| compound | symmetry | case | functional | remark | result |
|---|---|---|---|---|---|
| triclinic diarsenic trisulfide (As2S3) | P-1 | point defect Cl_S, at the chemical potential limit most favorable to the defect | ML-r²SCAN+rVV10 with HSE06 band edges | further charges may be stable | ΔHf (EF = E_VBM + Eg/2) 1.1 eV |
| monoclinic Au3SnP7 | P2_1/m | point defect H_i, at the chemical potential limit most favorable to the defect | ML-r²SCAN with HSE06 band edges | further charges may be stable | ΔHf (EF = E_VBM + Eg/2) 1.5 eV |
| monolayer MoSi2N4 on HfN(100) | - | - | ML-r²SCAN+rVV10 with HSE06 band edges | this method failed a lab check | electron injection barrier -0.1 eV |
| tetragonal Nb5Ga2Sb | I4/mcm | (102) surface | ML-r²SCAN+rVV10 | - | WF 4.2 eV |
| single-layer InSe supported on HfSiS | - | - | ML-r²SCAN+rVV10 with HSE06 band edges | this method failed a lab check | electron injection barrier 0.6 eV |
| hexagonal SrScGe4N7 | P6_3mc | neutral point defect Vac_Sc, Sc-rich growth conditions | ML-r2SCAN meta-GGA | - | E_f 11.7 eV |
| Be19CrO20 | P-4m2 | - | ML-r²SCAN+U | - | electron band mass 7 m₀ |
| triclinic Hf8Ir2Pt3Au3 | P-1 | - | ML-r2SCAN meta-GGA | - | estimated bandgap 0.0 eV |
| amorphous Zr73Ta22Cu5 | - | - | ML-r2SCAN meta-GGA | a learned potential made the glass | mass per unit volume 8.4 g/cm^3 |
| trigonal Hf3MnTl6Sb2Se9S4 | P31c | - | ML-HSE06 with spin-orbit coupling | - | estimated bandgap 0.9 eV |
| orthorhombic La4CuSn8 | Pmm2 | (100) surface | ML-RPBE | - | N2 adsorption energy (RPBE) -0.4 eV |
| trigonal FrK2As | P-3m1 | - | ML-r²SCAN+rVV10 | - | bulk modulus B0 14 GPa |
| non-crystalline Zr-P (13 at.% P, balance Zr) | - | - | ML-r2SCAN meta-GGA | a learned potential made the glass; the modulus is about 15% above a fully relaxed glass's | Young modulus 87 GPa |
| Ba0.5Ca0.5HfO3–KTa0.5Sb0.5O3 heterointerface on a (001) KTaO3 substrate | - | - | an ML model of a dielectric-dependent hybrid with spin–orbit coupling | this method failed a lab check | valence-band edge of Ba0.5Ca0.5HfO3 above that of KTa0.5Sb0.5O3 0.2 eV |
| Ba5Mg8In7Ga2 | Imm2 | (010) surface | ML-r2SCAN meta-GGA | - | WF 3.2 eV |
| amorphous Ta88La7Ge5 oxide | - | - | ML-r²SCAN+rVV10 | a learned potential made the glass | Young modulus 88 GPa |